Crystal  Method  Remark  Valence offset (film less substrate) [eV]
cubic MnS (100) on a hexagonal Si3N4 (10-10) substrate  ML-r²SCAN+rVV10 with HSE06 band edges  -  1.0
fluorite ThO2 (110) on a trigonal CaZn2As2 (10-11) substrate, coincidence cell 3  ML-r²SCAN+rVV10 with HSE06 band edges  -  -4.0
trigonal HfS2 (0001) on a tetragonal SrMoO4 (001) substrate  ML-r²SCAN+rVV10 with HSE06 band edges  -  1.4
monoclinic Bi2Se3O10 (100) on a hexagonal GaS (0001) substrate  ML-r²SCAN+rVV10 with HSE06 band edges  -  -2.8
SnSe (100) [Pnma] on a tetragonal PbTiO3 (100) substrate  ML-r²SCAN+rVV10 with HSE06 band edges  -  1.6
P3121 GaPO4(10-10) on F-43m InP(111)B, fit 2  ML-r²SCAN+rVV10 with HSE06 band edges  -  -4.7
orthorhombic SrGd2O4 (100) on a tetragonal CuAlSe2 (103) substrate  ML-r²SCAN+rVV10 with HSE06 band edges  4f levels left out  -1.0
cubic BaO (100) on a monoclinic In6S7 (001) substrate  ML-r²SCAN+rVV10 with HSE06 band edges  -  -0.7
rhombohedral RbLaS2 (10-14) on a cubic GaAs (110) substrate  ML-r²SCAN+rVV10 with HSE06 band edges  -  -1.4
P212121 Ag2GeO3(001) on P4/nmm PbClF(001)  ML-r²SCAN+rVV10 with HSE06 band edges  -  1.3
I-42d CdGeAs2(101) on F-43m ScNiSb(110)  ML-r²SCAN+rVV10 with HSE06 band edges  -  -0.4
cubic NaCl (100) on a palmierite-type Ba3V2O8 (01-15) substrate  ML-r²SCAN+rVV10 with HSE06 band edges  -  -0.1